These calculated values have been blurred a little, so none is exact

Crystal, Symmetry, Case, Theory, Remark, Result
monoclinic ZrO2, -, La atom occupying a Zr site next to Si in place of one Zr atom, approximate HSE06, -, 0/-1 thermodynamic level below the CBM 4.16 eV
wurtzite AlN, -, Ga on Al's site next to S on N's site, approximate HSE06, -, distance of the 0/-1 level below the conduction band 0.44 eV
β-Si3N4, -, nearest-neighbor pair of a Mg atom occupying a Si site and Al substituting for Si, approximate HSE06, the host may rearrange around Al_Si–Mg_Si(+1), distance of the +1/0 level below the conduction band 6.15 eV
"Hf0.5Zr0.5O2 in hafnia's polar orthorhombic form, with Hf and Zr in alternate (001) planes", -, N at a site normally held by O directly beside a single W atom replacing Hf, approximate HSE06, the host may rearrange around N_O–W_Hf(+7); N_O–W_Hf(+7) may not be converged; N_O–W_Hf(+5) may not be converged; a level of N_O–W_Hf may be missing, +7/+5 transition level relative to the CBM (downward) 4.53 eV
InGaZnO4, P2/m, "W_In-V_In pair, an ordered alloy", approximate HSE06, -, distance of the +2/+1 level below the conduction band 2.13 eV
4H-SiC, -, nearest-neighbour pair of a vacancy on the Si sublattice and a single Si vacancy, approximate HSE06, v_Si–v_Si(0) can rearrange into a lower defect; v_Si–v_Si(-1) can rearrange into a lower defect; the host may rearrange around v_Si–v_Si(-1), E_C − ε(0/-1) 1.07 eV